Values estimated by a neural network (not calculations):

compound; symmetry; system; functional; result
CaLaAlO₄; P2₁2₁2₁, No. 19; temp. 300 K; ML-r²SCAN; κ_L (isotopically pure) 2.74 W/(m·K)
La16Te7SeS16; P21/c; -; ML-r²SCAN+rVV10; lattice contribution to the thermal conductivity at 300 K (directional average, single isotope per element, r2SCAN + BTE) 1.54 W/(m·K)
BiVMoO₇; P1̄, No. 2; temp. 300 K; ML-r²SCAN+U; κ_L (isotopically pure) 1.23 W/(m·K)
CaSn₅Se₆; C2/m, No. 12; -; ML-r²SCAN; lattice contribution to the thermal conductivity at 300 K (directional average, single isotope per element, r2SCAN + BTE) 1.11 W/(m·K)
ScCrF5; C2/m; at 300 K; ML-r²SCAN+U; κ_L (isotopically pure) 2.89 W/(m·K)
Zn2OS; P63/m; -; ML-r²SCAN; lattice contribution to the thermal conductivity at 300 K (directional average, single isotope per element, r2SCAN + BTE) 10.5 W/(m·K)
Tl₂Ga₃In₃Te₁₀; R32, No. 155; temperature: 300; ML-r²SCAN; lattice contribution to the thermal conductivity at 300 K (directional average, single isotope per element, r2SCAN + BTE) 0.34 W/(m·K)
Mg₂IrH₅; I4mm, No. 107; temp. 300 K; ML-r²SCAN; κ_L (isotopically pure) 4.5 W/(m·K)
As₂Te₂Ge; P2₁/c, No. 14; temperature: 300; ML-r²SCAN+rVV10; lattice contribution to the thermal conductivity at 300 K (directional average, single isotope per element, r2SCAN + BTE) 1.56 W/(m·K)
CaCd₂CrN₄; Pmn2₁, No. 31; temp. 300 K; ML-r²SCAN; κ_L (isotopically pure) 6.0 W/(m·K)
Bi₂Se₂S; R3̄m, No. 166; -; ML-r²SCAN+D4; lattice contribution to the thermal conductivity at 300 K (directional average, single isotope per element, r2SCAN + BTE) 2.37 W/(m·K)
BiAlSi₂O₇; C2, No. 5; -; ML-r²SCAN; lattice contribution to the thermal conductivity at 300 K (directional average, single isotope per element, r2SCAN + BTE) 5.0 W/(m·K)
La₄MnOSe₆; P6₃mc, No. 186; temp. 300 K; ML-r²SCAN; κ_L (isotopically pure) 0.56 W/(m·K)
Cs2Tl2RuGa2Te9; P4/mbm; -; ML-r²SCAN+rVV10; lattice contribution to the thermal conductivity at 300 K (directional average, single isotope per element, r2SCAN + BTE) 0.38 W/(m·K)
KSe; Fm-3m; at 300 K; ML-r²SCAN; κ_L (isotopically pure) 1.61 W/(m·K)
Li₂ZnGeTe₂Se₂; C2, No. 5; -; ML-r²SCAN+rVV10; lattice contribution to the thermal conductivity at 300 K (directional average, single isotope per element, r2SCAN + BTE) 4.8 W/(m·K)